Machine-learning estimates, not calculations

We ran ML-predicted r2SCAN+rVV10 on ScAlN2 (110) [Pmc21] [wurtzite (10-10)] on an InBO3 (10-11) [R-3c] substrate and found that its work of separation per unit area is 2.05 J m-2.
When Ir (111) [Fm-3m] on a LiTl (111) [Pm-3m] substrate is calculated with ML-predicted r2SCAN+rVV10, the work of separation per unit area is 2.73 J m-2.
When TaGe2 (0001) [P6222] on a KInTe2 (110) [I4/mcm] substrate is calculated with ML-predicted r2SCAN+rVV10 (remark: this method failed a lab check: work of separation), the work of separation per unit area is 1.12 J m-2.
When ZrS (001) [P4/nmm] on a Re (0001) [P63/mmc] substrate is calculated with ML-predicted r2SCAN+rVV10, the work of separation per unit area is 2.23 J m-2.
When Co (110) [Fm-3m] on a CaHCl (001) [P4/nmm] substrate is calculated with ML-predicted r2SCAN+rVV10 (remark: this method failed a lab check: work of separation), the work of separation per unit area is 0.43 J m-2.
We ran ML-predicted r2SCAN+rVV10 on Pnnm CuSe2(101) on Cmce P(010) (remark: this method failed a lab check: work of separation) and found that its work of separation per unit area is 0.3 J m-2.
We ran ML-predicted r2SCAN+rVV10 on YSi2 (103) [I41/amd] on a Cu2HgSiSe4 (010) [Pmn21] substrate (remark: this method failed a lab check: work of separation) and found that its work of separation per unit area is 0.73 J m-2.
We ran ML-predicted r2SCAN+rVV10 on CuBSe2 (101) [I-42d] on a LaAlO3 (01-12) [R-3c] substrate and found that its work of separation per unit area is 1.34 J m-2.